formula & symmetry & system & theory & remark & ionization energy [eV] \\
\hline
PtFe$_2$Se$_9$ & P2$_1$, #4 & (010) surface, from the bulk band edges & ML-HSE06 & - & 5.63 \\
NbTa$_3$K$_4$O$_{12}$ & Amm2, #38 & (113) surface, from the bulk band edges & ML-r2SCAN & - & 6.24 \\
Y$_2$CO & R$\bar{3}$m, #166 & (10$\bar{1}$4) surface, from the bulk band edges & ML-r2SCAN & - & 3.12 \\
SrAs$_2$O$_4$ & C2, #5 & (100) surface, from the bulk band edges & ML-HSE06 & - & 6.67 \\
Li$_2$NbS$_6$As & C2/c, #15 & (110) surface, from the bulk band edges & ML-HSE06 & - & 6.58 \\
BiYSr$_2$Se$_5$ & Pnma, #62 & (210) surface, from the bulk band edges & ML-r2SCAN+rVV10 & - & 5.17 \\
Pr$_2$CoO$_4$ & Imma, #74 & (001) surface, from the bulk band edges & ML-r2SCAN & 4f levels left out & 4.60 \\
fluorosulfuryl azide & Cc, #9 & (001) surface, from the bulk band edges & ML-HSE06 & - & 9.03 \\
AgHgSF & Pmma & (011) surface, from the bulk band edges & ML-HSE06 & - & 6.36 \\
SrBi$_2$O$_4$ & C2/m, #12 & (20$\bar{1}$) surface, from the bulk band edges & ML-HSE06 & - & 5.51 \\
Zn$_3$As$_4$Nb$_6$O$_{24}$ & P$\bar{1}$, #2 & (010) surface, from the bulk band edges & ML-r2SCAN+U & - & 7.25 \\
Rb2HgSnTe4 & P-4 & (101) surface, from the bulk band edges & ML-r2SCAN+rVV10 & - & 4.74 \\
Ag4TeSe5 & P-1 & (210) surface, from the bulk band edges & ML-r2SCAN+rVV10 & - & 5.25 \\
Mg2SnS4 & Pnma & (101) surface, from the bulk band edges & ML-r2SCAN & - & 6.71 \\
Ti$_2$Hg$_3$O$_5$F$_4$ & I4/mmm, #139 & (100) surface, from the bulk band edges & ML-r2SCAN & - & 6.83 \\
K4HgMo3O12 & C2/c & (021) surface, from the bulk band edges & ML-HSE06 & - & 6.74 \\
MnScInSe3 & Cmcm & (130) surface, from the bulk band edges & ML-HSE06 & - & 5.05 \\
CdI2-type cobalt(II) bromide & - & (10$\bar{1}$1) surface, from the bulk band edges & ML-r2SCAN+U+rVV10 & - & 7.48 \\
In$_4$ZnP$_4$Te & R3m, #160 & (11$\bar{2}$0) surface, from the bulk band edges & ML-r2SCAN+rVV10 & - & 5.08 \\
mercury thiogallate & I$\bar{4}$, #82 & (101) surface, from the bulk band edges & ML-r2SCAN & - & 6.70 \\
Zr$_5$IN$_4$Cl$_3$O$_2$ & Pmm2, #25 & (013) surface, from the bulk band edges & ML-r2SCAN & - & 5.72 \\
ZnGdAsO & P4/nmm, #129 & (102) surface, from the bulk band edges & ML-r2SCAN & - & 4.10 \\
NpVO$_4$ & I4$_1$md, #109 & (100) surface, from the bulk band edges & ML-HSE06 & - & 6.06 \\
LiCuP4O12 & C2/c & (20-1) surface, from the bulk band edges & ML-HSE06 & - & 10.23 \\
VTaCl$_4$ & P2$_1$/c, #14 & (001) surface, from the bulk band edges & ML-HSE06 & - & 4.93 \\
ZnCd$_5$O$_6$ & C2/m, #12 & (131) surface, from the bulk band edges & ML-r2SCAN & - & 4.97 \\
ZrZn$_3$O$_5$ & P2$_1$, #4 & (301) surface, from the bulk band edges & ML-HSE06 & - & 7.09 \\
Cu$_2$Mg$_2$Ca$_3$As$_4$ & P$\bar{3}$m1, #164 & (10$\bar{1}$0) surface, from the bulk band edges & ML-HSE06 & - & 2.69 \\
Lu4HfZr3O14 & P2/m & (111) surface, from the bulk band edges & ML-r2SCAN & - & 6.50 \\
Al3FeSe6 & P21/c & (001) surface, from the bulk band edges & ML-HSE06 & - & 6.50 \\
Mg$_2$SrS$_3$ & Immm, #71 & (010) surface, from the bulk band edges & ML-r2SCAN & - & 5.16 \\
potassium heptafluoroniobate & C2/c, #15 & (001) surface, from the bulk band edges & ML-HSE06 & - & 10.14 \\